Estimated by a model fitted to DFT

According to surrogate r2SCAN+rVV10, the lead (111)/titanium monosilicide (210) interface (remark: this method has passed no lab check, and failed one on pairs that react) has a work of separation of 1.17 J/m2.
According to surrogate r2SCAN+rVV10, cubic SrHg (110) on top of cubic yttrium phosphide (100) has a work of separation of 1.06 J/m2.
According to surrogate r2SCAN+rVV10, hexagonal palladium monotelluride (10-10) on top of rhombohedral Sb₂Te₂Se (0001) (remark: this method failed a lab check: work of separation) has a work of separation of 0.28 J/m2.
At the surrogate r2SCAN+rVV10 level, Ce(111) on Pd-ended PdCoO2(0001) (delafossite structure) (remark: this method has passed no lab check, and failed one on pairs that react) shows a work of separation of 4.84 J/m2.
At the surrogate r2SCAN+rVV10 level, Bi(0001) on TaSi2(0001) (C40 structure) (remark: this method has passed no lab check, and failed one on pairs that react) shows a work of separation of 1.23 J/m2.
At the surrogate r2SCAN+rVV10 level, tetragonal platinum(II) sulfide (112) on top of orthorhombic TcP₃ (100) shows a work of separation of 1.99 J/m2.
At the surrogate r2SCAN+rVV10 level, cubic HfIr₃ (111) on top of tetragonal cadmium diarsenide (100) (remark: this method failed a lab check: work of separation) shows a work of separation of 2.26 J/m2.
According to surrogate r2SCAN+rVV10, tetragonal lanthanum oxyfluoride (101) on top of cubic magnesium germanide (110) has a work of separation of 0.92 J/m2.
According to surrogate r2SCAN+rVV10, P63/m Nb3Se4(10-10) on I4/m Nb5Se4(100) has a work of separation of 1.5 J/m2.
According to surrogate r2SCAN+rVV10, cubic copper (100) on top of tetragonal Nb₅Se₄ (110) has a work of separation of 1.69 J/m2.
According to surrogate r2SCAN+rVV10, Immm V3B4(001) on Fm-3m ErSb(100) has a work of separation of 2.98 J/m2.
According to surrogate r2SCAN+rVV10, Im-3m Na(110) on Ia-3 Mg3P2(110) (remark: this method failed a lab check: work of separation) has a work of separation of 0.66 J/m2.
At the surrogate r2SCAN+rVV10 level, Pnna GeAsSe(001) on I4/mmm SrO2(001) shows a work of separation of 0.33 J/m2.
According to surrogate r2SCAN+rVV10, orthorhombic tantalum monoboride (111) on top of trigonal tantalum hemicarbide (0001) has a work of separation of 5.85 J/m2.
According to surrogate r2SCAN+rVV10, cubic Co₂FeAl (110) on top of tetragonal copper aluminum diselenide (110) (remark: this method failed a lab check: work of separation) has a work of separation of 1.69 J/m2.
At the surrogate r2SCAN+rVV10 level, hexagonal hafnium (10-10) on top of cubic gold (110) shows a work of separation of 4.17 J/m2.